Formula  Space group  Functional  sub-bandgap reflectance
Na2CaN2O7  P-1  ML-HSE06  0.0398
MgCdS2  P-4b2  ML-r2SCAN and r2SCAN+rVV10  0.131
LiN3  C2/m  ML-HSE06  0.0614
LaSO4  P4/nbm  ML-r2SCAN+U and HSE06  0.080